Properties predicted by machine learning for known or invented materials.

With ML-r²SCAN+rVV10, we obtain for the (010) surface of CsAl3Te5 [P21/c] (from the bulk band edges) an E_vac − E_VBM of 5.05 eV.